Surrogate-model predictions

Formula & System & Theory & Remark & Ε(+6/+4) referenced to the valence band edge [eV] \\
\hline
baddeleyite-type HfO2 & As_O-N_i pair & ML-estimated HSE06 & shallow levels aren't counted & 0.96 \\